Crystal & Space group & Method & Spin splitting ΔEVB [meV] \\
\hline
TaNbO2F8 & P21 & ML-r2SCAN + spin-orbit coupling & 0.62 \\
tetragonal NaBH4 & P4_2/nmc & ML-r2SCAN + spin-orbit coupling & 0.00 \\
Mg2ZnVO4 & P21/c & ML-r2SCAN + spin-orbit coupling & 0.00 \\
triclinic BaSr2P3ClO10 & P-1 & ML-r2SCAN + spin-orbit coupling & 0.00 \\